Compound  Theory  Remark  n-type Schottky barrier [eV]
TiC(100)/1L TiS₃  ML-r²SCAN+rVV10 with HSE06 band edges  this method failed a lab check  0.24
Au(110)/1L MoTe₂  ML-r²SCAN+rVV10 with HSE06 band edges  this method failed a lab check  0.54
monolayer SnSe2 on Sn(100)  ML-r²SCAN+rVV10 with HSE06 band edges  this method failed a lab check  0.06
IrO₂(110)/1L WSi₂N₄  ML-r²SCAN+rVV10 with HSE06 band edges  this method failed a lab check  2.16
Ru(101̄0)/1L MoSSe (Se side down)  ML-r²SCAN+rVV10 with HSE06 band edges  this method failed a lab check  0.96
Ir(110)/1L InSe  ML-r²SCAN+rVV10 with HSE06 band edges  this method failed a lab check  0.70
Ni(111)/1L MoSi₂N₄  ML-r²SCAN+rVV10 with HSE06 band edges  this method failed a lab check  0.23
In(001)/1L Bi₂Te₃  ML-r²SCAN+rVV10 with HSE06 band edges  this method failed a lab check  -0.75
Re(0001)/1L TiS₃  ML-r²SCAN+rVV10 with HSE06 band edges  this method failed a lab check  0.02
monolayer α-In2Se3 (octahedral In down) on As(01-12)  ML-r²SCAN+rVV10 with HSE06 band edges  this method failed a lab check  -0.33
monolayer ZrS2 on NbC(100)  ML-r²SCAN+rVV10 with HSE06 band edges  this method failed a lab check  0.31
TaC(100)/1L GaSe  ML-r²SCAN+rVV10 with HSE06 band edges  this method failed a lab check  0.38